Machine-learning estimates, not calculations

Calculations on Cl on the O site paired with P replacing an O atom in fluorite CeO2 with ML-predicted HSE06 yield a defect-pair binding energy for Cl_O(+1) + P_O(+1) → Cl_O–P_O(+2) of 0.49 eV.